# Neural-network predictions for possibly hypothetical materials (not first-principles results)

According to ML-r2SCANh, Zn₅SeO₄ in I4̄m2 has an optical permittivity ε_opt of 4.62.
According to ML-DFT (r2SCAN), Bi₂₅GaO₃₉ in P1 has a predicted bandgap energy of 2.69 eV.
At the ML-r2SCAN with HSE06's shift level, amorphous As₀.₄₄Se₀.₃₇Ga₀.₁₉ (remark: a learned potential made the glass; this method failed a lab check) shows a predicted Eg (Tauc) of 1.21 eV.
At the ML-DFT (r2SCAN) level, Ga₇YN₈ in F4̄3m (at 300 K) shows a κL (isotopically pure) of 52 W/(m·K).